Surrogate-model predictions

At the surrogate HSE06 level, a complex of chlorine in an interstitial position and cobalt in an interstitial position in diamond (C) shows an association energy (energy released on pairing) for neutral pair from neutral constituents of 2.27 eV.
At the estimated HSE06 level, a complex of germanium at the indium position and hafnium at the indium position in zinc-blende InP shows an association energy (energy released on pairing) for Fermi energy at the valence band edge of -0.29 eV.
At the ML-estimated HSE06 level, C on O's site next to a vacancy of Si in alpha-quartz SiO2 (P3221) shows an association energy (energy released on pairing) for neutral pair from neutral constituents of 6.77 eV.
According to ML-predicted HSE06, a complex of magnesium at the aluminum position and an aluminum vacancy defect in zinc-blende AlAs has an association energy (energy released on pairing) for Mg_Al⁻ + Vac_Al³⁻ ⇌ (Mg_Al-Vac_Al)⁴⁻ of -0.99 eV.
At the surrogate HSE06 level, a complex of an oxygen-on-aluminum antisite and copper in an interstitial position in sapphire (Al₂O₃) shows an association energy (energy released on pairing) for O_Al²⁺ + Cuᵢ²⁺ ⇌ (O_Al-Cuᵢ)⁴⁺ of -0.49 eV.
At the ML-predicted HSE06 level, a complex of calcium at the gallium position and cadmium at the gallium position in monoclinic Ga₂O₃ shows an association energy (energy released on pairing) for Ca_Ga⁻ + Cd_Ga⁰ ⇌ (Ca_Ga-Cd_Ga)⁻ of 0.16 eV.
At the surrogate HSE06 level, a complex of arsenic at the silicon position and sodium at the silicon position in β-Si₃N₄ shows an association energy (energy released on pairing) for neutral pair from neutral constituents of 4.2 eV.
According to ML-HSE06, P on Si's site next to interstitial Co in diamond cubic Si (Fd-3m) has an association energy (energy released on pairing) for neutral pair from neutral constituents of 0.24 eV.
According to ML-HSE06, a complex of nitrogen at the oxygen position and potassium in an interstitial position in anatase TiO₂ has an association energy (energy released on pairing) for N_O⁻ + Kᵢ⁺ ⇌ (N_O-Kᵢ)⁰ of 0.05 eV.
At the ML-predicted HSE06 level, a complex of zinc at the indium position and lithium in an interstitial position in CuAu-type In₀.₅Ga₀.₅As (alloy with ordered site occupancy) shows an association energy (energy released on pairing) for Fermi energy at mid-gap of 0.38 eV.
At the ML-predicted HSE06 level, a complex of germanium at the silicon position and scandium at the carbon position in 3C-SiC (No. 216) shows an association energy (energy released on pairing) for Ge_Si⁰ + Sc_C⁻ ⇌ (Ge_Si-Sc_C)⁻ of 0.02 eV.
According to ML-predicted HSE06, a complex of interstitial germanium and sodium in an interstitial position in Ge-I has an association energy (energy released on pairing) for Fermi energy at mid-gap of 0.34 eV.
According to estimated HSE06, a complex of carbon at the oxygen position and copper in an interstitial position in HfO₂ (No. 29) has an association energy (energy released on pairing) for Fermi energy at the conduction band edge of 0.31 eV.
According to estimated HSE06, a complex of sulfur at the nitrogen position and yttrium at the gallium position in wurtzite GaN (No. 186) has an association energy (energy released on pairing) for Fermi energy at the conduction band edge of -0.15 eV.
At the ML-predicted HSE06 level, a complex of germanium at the zinc position and an oxygen vacancy defect in ZnGaInO₄ (No. 10) (alloy with ordered site occupancy) shows an association energy (energy released on pairing) for Ge_Zn²⁺ + Vac_O⁰ ⇌ (Ge_Zn-Vac_O)²⁺ of 0.29 eV.
At the ML-estimated HSE06 level, Hf on Sn's site next to Sb on Sn's site in rutile SnO2 (P42/mnm) shows an association energy (energy released on pairing) for Hf_Sn⁰ + Sb_Sn⁺ ⇌ (Hf_Sn-Sb_Sn)⁺ of 0.07 eV.